Estimates, from a fitted model

# ML-estimated bulk modulus [GPa]; ML-estimated formation energy [eV/atom]; ML-estimated volume per atom [Å³ per atom]; ML-estimated Debye temperature [K]; ML-estimated melting point [K]
Li₂Ce(PO₄)₂ 67 -2.91 12.52 456 1235
NbSb (space group Fm-3m) 120 -0.36 20.9 293 1946
Y2Al4O9 190 -3.65 10.67 747 2220
Er₂Te₄Zn 41 -1.25 31.5 179 1495
Ga3FeAs4 72 -0.32 21.6 309 1168
DyW₂ 170 0.04 19.70 261 2535
Cu₆.₈Au₀.₂Ge 130 -0.03 12.36 325 1109
YBPd₃ 150 -0.71 14.23 285 1560
Sn₀.₂₄Ir₂.₇₆O₁.₁ 290 -0.14 13.21 284 1848
V₃HO₈ 69 -2.18 11.45 452 931
MgBaO₂ 90 -2.96 16.05 390 1931
LuGaCl₃ 18 -1.93 27.3 156 668
Te2Sb 35 -0.08 32.0 157 820
RbVF₄ 42 -3.23 15.44 314 1135
Tl₁.₉Cd₀.₁Mn₂O₇ 200 -1.45 11.15 379 1431
CeIn₂ 60 -0.57 27.6 207 1540
TmScAs₂ 80 -1.53 21.7 326 2458
Gd₂TiAl₂Cd₂O₁₀ 150 -3.03 11.85 460 1741
Sc₄As₃Zn 90 -1.22 19.58 372 1974
La₀.₉Y₀.₁VO₄ 100 -3.19 14.05 382 1790
Gd0.5Ho0.5Pd3B0.35 (space group Pm-3m) 150 -0.83 16.13 266 1691
Ga₂Si₀.₉₃₅H₀.₄₀₈O₁.₀₂F₄.₉₈ 19 -2.66 14.70 239 532
Rb₃AlH₆ 17 -0.31 18.32 255 748
CeFeHg₅ 68 -0.18 21.9 145 912